According to ML-r²SCAN with HSE06 band edges, Ti$_{3}$Ga on an In$_{2}$AsP(110) substrate (remark: this method failed a lab check) has an n-type SBH of -0.13 eV.